Formula & Symmetry & Case & Method & Constant-volume volumetric heat capacity ρc_v [MJ/(m³ K)] \\
\hline
Mg$_{10}$Th$_7$YN$_{17}$ & Pnma, No. 62 & calculated at 300 K & ML-r2SCAN meta-GGA & 2.40 \\
Re2SiO6 & P-31m & at 300 K & ML-r2SCAN meta-GGA & 2.97 \\
NpAs$_2$O$_7$ & P2$_1$, No. 4 & calculated at 300 K & ML-r²SCAN+U & 1.87 \\
In$_2$FeGeO$_6$ & R3, No. 146 & calculated at 300 K & ML-r²SCAN+U & 2.85 \\
FrPH & P1 & at 300 K & ML-r²SCAN+rVV10 & 1.03 \\
CuLuBaSe$_3$ & P1, No. 1 & calculated at 300 K & ML-r²SCAN+rVV10 & 1.58 \\
Ca$_4$SrTe$_5$ & C2/m, No. 12 & calculated at 300 K & ML-r²SCAN+rVV10 & 1.22 \\
Sc$_2$Ag$_2$Te$_5$PRh & P$\bar{1}$, No. 2 & calculated at 300 K & ML-r2SCAN meta-GGA & 1.54 \\